Within ML-r2SCAN, TiHf12In3 [No. 47] is found to have a T_vis of a 10 nm film of 23.1 %.
Within ML-r2SCAN shifted to the HSE06 gap, LiGa2Al3O8 [No. 212] is found to have an absorption coefficient at 589 nm from direct transitions of 0.0 per μm.
Within ML-r2SCAN, Sr3Ga4Al2 [No. 8] is found to have a volume of 24.6 Å³ per atom.
Within ML-r2SCAN+U, NH5VS2O7 [No. 1] is found to have an energy separation to the next valence band of the same spin of 0.073 eV.